Machine-learning estimates for known or invented materials

At the ML-r²SCAN level, tetragonal CaCuNi4As5 (space group P4_2/mnm) shows a cohesive energy of 3.92 eV/atom.

At the ML-r²SCAN level, orthorhombic Ge3Se5 (space group Pmmn) shows a colour CIELAB (L*) of 62.3.

At the ML-r²SCAN+rVV10 shifted to the HSE06 gap level, tetragonal RbPdPS4 (space group I4/mcm) shows a birefringence at long wavelengths of 0.39.

According to ML-r²SCAN, orthorhombic Th2Sc4Fe2Bi (space group Pmmm) has an absorption of a small sphere in water (700 to 1350 nm) of 4.78 μm²/μm³.